chalcopyrite As2BeGe, Be_Ge + Ge_Be antisite pair, charge: 0 | ML-DFT (r2SCAN) | close anti-site pair energy: 0.86 eV